Neural-network predictions for real and hypothetical materials (not first-principles results)

The (201̄) surface of In₃SeS₂ (space group C2/m) was studied in ML-r²SCAN+rVV10, where its valence band maximum below the vacuum level equals 5.64 eV.

Within ML-GGA-PBEsol, the (001) surface of scandia (space group C2/m) is found to have a valence band maximum below the vacuum level of 6.73 eV.